Approximate values: calculated results with some random noise added.

The barrier height Φ_Bp for the Co2Si(100)/AlP(110) interface (remark: this method failed a lab check: a barrier's change between two metals on one substrate), according to approximate r²SCAN+rVV10 with HSE06 band edges, is 1.76 eV.
Within approximate HSE06, the charge-state transition level (+1/0) referenced to the VBM for a defect pair of a B-on-Mg substitution and a F-on-O substitution in magnesium monoxide (remark: B_Mg–F_O can rearrange into a lower defect) comes to about 6.0 eV.
The entry for a vacancy of Ca next to a vacancy of F in CaF2 (Fm-3m) records the approximate HSE06 charge-state transition level (-1/-2) referenced to the VBM as about 9.11 eV.
The predicted E_c(GeTe) - E_c(Ba2NF) for the cubic GeTe(110)/Ba2NF(10-14) heterointerface, using approximate r²SCAN+rVV10 with HSE06 band edges, is -0.5 eV.
Result for Zn0.9375Cd0.0625Te/GaSb on GaSb(110) (remark: this method failed a lab check: barrier for electrons), approximate HSE06 with spin–orbit coupling level, E_c(GaSb) - E_c(Zn0.9375Cd0.0625Te): -0.5 eV.
If approximate r²SCAN (VASP, relaxed) is used for an amorphous Ti0.50(Si,Ge)0.50 contact on Si0.5Ge0.5 (sample 16) with B next to 3 Ti, 4 Ge and 1 Si atoms at void site 3 of the film, the resulting segregation energy with respect to a bulk site is about -0.06 eV.
With exchange and correlation described by approximate HSE06, the energy barrier for migration within the (0 0 1) plane for Ge_i migration in tungsten(IV) selenide (P63/mmc, #194, bulk 2H, q=+2) (remark: r2SCAN's barrier changed by -0.14 eV from the smaller supercell to the larger, so it may not be converged in the cell's size) is about 1.12 eV.
With exchange and correlation described by approximate HSE06, the binding energy E_b (Fermi level at the host's own trapped hole's level, positive if bound) for a defect pair of an Al-on-Hf substitution and an Al-on-Zr substitution in ordered Hf0.5Zr0.5O2 (Pc, #7, ordered mixed crystal) (remark: the host may rearrange around Al_Hf–Al_Zr(0); the host may rearrange around Al_Hf(+1); the host may rearrange around Al_Zr(+1)) is 0.53 eV.
The approximate HSE06 value of the binding energy E_b (neutral defects, positive if bound) for a defect pair of a Sn-on-In substitution and a H interstitial defect in indium monophosphide is about 1.02 eV.
Entry for Se in Cu at 800 K: approximate r²SCAN segregation free energy at grain boundaries (ΔF_seg) = -0.97 eV.
We consider a defect pair of a Mg-on-B substitution and a B vacancy in zinc-blende boron nitride (remark: Mg_B–v_B(+1) can rearrange into a lower defect; the host may rearrange around Mg_B–v_B(+1); Mg_B–v_B(0) can rearrange into a lower defect; Mg_B–v_B can rearrange into a lower defect), for which the approximate r²SCAN charge-state transition level (+1/0) referenced to the VBM is 0.1 eV.
For a defect pair of a Sb-on-Sn substitution and a Zn-on-Sn substitution in rutile tin(IV) oxide, approximate HSE06 gives the charge-state transition level (+1/0) referenced to the VBM as 0.50 eV.
For the charge-state transition level (+1/0) referenced to the VBM for a defect pair of a C-on-O substitution and a Zr-on-Si substitution in α-quartz silicon(IV) oxide (P3221, #154) (remark: the host may rearrange around C_O–Zr_Si(+1)), the approximate HSE06 value is about 3.2 eV.
As for Sn in place of Ge or Si at the interface of Si on Si0.75Ge0.25(001) (1.66×10¹⁴ per cm²) (remark: the alloy is an ordered stand-in), the energy to move the impurity from the Si0.75Ge0.25 interior to the silicon interior with approximate r²SCAN comes out at about 0.05 eV.
Q: What is the approximate HSE06 metastable charge-state transition level (+2/+1) under the CBM for a defect pair of a Si-on-Al substitution and a H interstitial defect in θ-aluminum(III) oxide (C2/m, #12)? A: 1.65 eV.
In approximate r²SCAN+rVV10 with HSE06 band edges, the E_v(InSe) - E_v(Sb2TeSe2) associated with the InSe(0001) [P63/mmc]/Sb2TeSe2(0001) heterointerface is -0.42 eV.
Going by approximate r²SCAN, the migration energy barrier along the [0 1 0] direction for Mo migration by the interstitial mechanism in Ga2O3 (C2/m, β-phase, charge +2, unpaired electrons: 2) (remark: In r2SCAN a form with the displaced host atom further from the guest, or the host further rearranged, lies up to 0.3 eV below the lowest compact form) should be about 1.97 eV.
